Neural-network predictions

[ML-r²SCANh] Cs2Ti2S5 (space group P-1): density ρ = 3.17 g cm⁻³
[ML-optB86b-vdW] Mg2CdS3 (space group Cc): density ρ = 3.05 g cm⁻³